Machine-learning estimates, not calculations

Within surrogate r2SCAN+rVV10, Pnnm CuSe2(010) on P-62m TaN(10-10) is found to have a work of separation of 2.6 J/m².